Machine-learning estimates, not calculations

formula	space group	case	functional	remark	(2−/−) thermodynamic transition level above the valence band edge [eV]
monoclinic HfO2	No. 14	Si_Hf–Co_i pair	ML-predicted HSE06	shallow levels aren't counted	5.17